| compound | symmetry | theory | remark | result |
|---|---|---|---|---|
| tetragonal Ta6V3Y | I4/mmm | ML-r2SCAN meta-GGA | - | ħω_p 2.94 eV |
| C2/c Nb2O5(100) deposited on R-3m BaGeF6(01-12) | - | ML-r²SCAN+rVV10 with HSE06 band edges | - | valence band offset of the film with respect to the substrate 2.44 eV |
| Co76Nb10Si14 glass | - | ML-r2SCAN meta-GGA | a learned potential made the glass; the modulus is about 15% above a fully relaxed glass's | E 168 GPa |
| monoclinic CaPdCu | Cm | ML-r2SCAN meta-GGA | - | ħω_p 4.26 eV |
| HgIn4Te3 | P2/c | ML-r2SCAN meta-GGA | - | ρ(300 K) 112 μΩ cm |
| Cmc2_1 Bi2GeO5(110) on top of P-3m1 CaZn2P2(0001), coincidence cell 3 | - | ML-r²SCAN+rVV10 | this method failed a lab check | W_sep 0.86 J m-2 |
| film of Zn(0001) on SnO2(100) | - | ML-r²SCAN+rVV10 with HSE06 band edges | - | barrier height ΦBn -0.60 eV |
| cubic Mg3Mo2Al18 | Fd-3m | ML-r2SCAN meta-GGA | without LO-TO splitting | maximum zone-center phonon frequency (no LO-TO splitting) 419 cm-1 |
| amorphous Se89Sc11 oxide | - | an ML model of a learned potential | - | density ρ 3.68 g/cm3 |
| tetragonal Lu2Ti2O5Se2 | I4/mmm | ML-r2SCAN meta-GGA | without LO-TO splitting | maximum zone-center phonon frequency (no LO-TO splitting) 875 cm-1 |
| P-4m2 HgCdTe2(112) [zincblende (110)] on top of Pm-3m SrTiO3(110) | - | ML-r²SCAN+rVV10 | this method failed a lab check | W_sep 0.46 J m-2 |
| Ga15Ge23Se62 glass | - | ML-r²SCAN+rVV10 | a learned potential made the glass | density ρ 4.49 g/cm3 |